| compound | symmetry | theory | result |
|---|---|---|---|
| triclinic Li₆Se₇S | P1 | ML-r2SCAN, quasi-harmonic to first order | mean linear thermal expansion at 300 K by r2SCAN 27.6 10⁻⁶/K |
| BaB2O16 | Cmmm | ML-r2SCAN, quasi-harmonic to first order | mean linear thermal expansion at 300 K by r2SCAN 32.4 10⁻⁶/K |
| rhombohedral GdAu₃Cu₉ | R32 | ML-r2SCAN, quasi-harmonic to first order | mean linear thermal expansion at 300 K by r2SCAN 15.1 10⁻⁶/K |
| trigonal Ti₅Bi | P3₁ | ML-DFT-r2SCAN | mean linear thermal expansion at 300 K 10.3 ppm/K |
| triclinic Er₂Nb₃Al₃O₁₂ | P1 | ML-r2SCAN+rVV10, quasi-harmonic to first order | mean linear thermal expansion at 300 K by r2SCAN 5.3 10⁻⁶/K |
| Sc2Ti2Zn3 | P4/nmm | ML-r2SCAN, quasi-harmonic to first order | mean linear thermal expansion at 300 K by r2SCAN 11.7 10⁻⁶/K |
| rhombohedral calcium zirconate (CaZrO₃) | R3c | ML-DFT-r2SCAN | mean linear thermal expansion at 300 K 7.6 ppm/K |
| tetragonal Ti₄VBi₂ | I4/mcm | ML-r2SCAN, quasi-harmonic to first order | mean linear thermal expansion at 300 K by r2SCAN 11.4 10⁻⁶/K |
| tetragonal Pd₂HgO₄ | I4₁/a | ML-DFT-r2SCAN | mean linear thermal expansion at 300 K 8.3 ppm/K |
| rhombohedral CuS₃O₆ | R3̄m | ML-DFT-r2SCAN | mean linear thermal expansion at 300 K 24.9 ppm/K |
| tetragonal CaTiN₂ | P4/nmm | ML-DFT-r2SCAN | mean linear thermal expansion at 300 K 8.3 ppm/K |
| TiAgZn2 | P4/mmm | ML-r2SCAN, quasi-harmonic to first order | mean linear thermal expansion at 300 K by r2SCAN 15.4 10⁻⁶/K |
| orthorhombic Sr₂Ca₂LaMg₂ | Pmmm | ML-DFT-r2SCAN | mean linear thermal expansion at 300 K 18.4 ppm/K |
| monoclinic SnHBrO | Pm | ML-DFT-r2SCAN | mean linear thermal expansion at 300 K 23.8 ppm/K |
| rhombohedral CrSiMoO₅ | R3m | ML-r2SCAN, quasi-harmonic to first order | mean linear thermal expansion at 300 K by r2SCAN 3.3 10⁻⁶/K |
| tetragonal sodium azide (NaN₃) | I4/mcm | ML-r2SCAN, quasi-harmonic to first order | mean linear thermal expansion at 300 K by r2SCAN 40.1 10⁻⁶/K |